Surrogate-model predictions

Compound & Functional & Work of separation W$_{sep}$ [J/m2] \\
\hline
Fmmm Rb$_2$P$_3$(111) on top of Pm$\bar{3}$m CsPbBr$_3$(100) & ML-r2SCAN+rVV10 & 0.5 \\
R$\bar{3}$m Bi(01$\bar{1}$2) on top of Fd$\bar{3}$m HfMo$_2$(110) & ML-r2SCAN+rVV10 & 3 \\